Approximate values from a learned model for materials that may not exist (not first-principles results).

## In0.3125Ga0.6875P/Ge on Si0.5Ge0.5(110)
ML-HSE06 + spin-orbit coupling results
remark: this method failed a lab check
E_v(In0.3125Ga0.6875P) - E_v(Ge): -1.1 eV

## GaAs–HgMgS (25% Hg) heterointerface grown on GaAs(001)
ML-HSE06 + spin-orbit coupling results
remark: this method failed a lab check
E_v(GaAs) - E_v(Hg0.25Mg0.75S): 1.8 eV

## InGaAs (31.25% In)–SiGe (87.5% Ge) heterointerface grown on Ge(110)
ML-HSE06 + spin-orbit coupling results
remark: this method failed a lab check
E_v(In0.3125Ga0.6875As) - E_v(Si0.125Ge0.875): -0.3 eV

## In0.3125Ga0.6875As0.375Sb0.625–In0.5625Ga0.4375As0.5625Sb0.4375 heterointerface grown on InP(110)
ML-HSE06 + spin-orbit coupling results
remark: this method failed a lab check
E_v(In0.3125Ga0.6875As0.375Sb0.625) - E_v(In0.5625Ga0.4375As0.5625Sb0.4375): 0.1 eV

## InGaAs (81.25% In)–Zn0.5625Mg0.4375S0.8125Se0.1875 heterointerface grown on GaSb(001)
ML-HSE06 + spin-orbit coupling results
remark: this method failed a lab check
E_v(In0.8125Ga0.1875As) - E_v(Zn0.5625Mg0.4375S0.8125Se0.1875): 1.2 eV

## Hg0.4375Zn0.5625S0.625Se0.0625Te0.3125–In0.6875Al0.125Ga0.1875As0.3125P0.6875 heterointerface grown on InP(001)
ML-HSE06 + spin-orbit coupling results
remark: this method failed a lab check
E_v(Hg0.4375Zn0.5625S0.625Se0.0625Te0.3125) - E_v(In0.6875Al0.125Ga0.1875As0.3125P0.6875): 0.0 eV

## InGaAs (37.5% In)–AlAsP (43.75% P) heterointerface grown on GaAs(001)
ML-HSE06 + spin-orbit coupling results
remark: this method failed a lab check
E_v(In0.375Ga0.625As) - E_v(AlAs0.5625P0.4375): 0.9 eV

## ZnCdSe (43.75% Zn)–Cd0.6875Mg0.3125S0.75Te0.25 heterointerface grown on InP(001)
ML-HSE06 + spin-orbit coupling results
remark: this method failed a lab check
E_v(Zn0.4375Cd0.5625Se) - E_v(Cd0.6875Mg0.3125S0.75Te0.25): 0.0 eV

## MgS–ZnMgSe (68.75% Zn) heterointerface grown on Si0.5Ge0.5(001)
ML-HSE06 + spin-orbit coupling results
remark: this method failed a lab check
E_v(MgS) - E_v(Zn0.6875Mg0.3125Se): -1.5 eV

## Al0.1875Ga0.8125As0.4375Sb0.5625–InGaP (68.75% In) heterointerface grown on GaAs(001)
ML-HSE06 + spin-orbit coupling results
remark: this method failed a lab check
E_v(Al0.1875Ga0.8125As0.4375Sb0.5625) - E_v(In0.6875Ga0.3125P): 1.0 eV

## CdS0.0625Se0.3125Te0.625–CdMgTe (56.25% Cd) heterointerface grown on CdS0.125Te0.875(001)
ML-HSE06 + spin-orbit coupling results
remark: this method failed a lab check
E_v(CdS0.0625Se0.3125Te0.625) - E_v(Cd0.5625Mg0.4375Te): 0.1 eV

## InAs–InAlAs (43.75% In) heterointerface grown on InAs(001)
ML-HSE06 + spin-orbit coupling results
remark: this method failed a lab check
E_v(InAs) - E_v(In0.4375Al0.5625As): 0.1 eV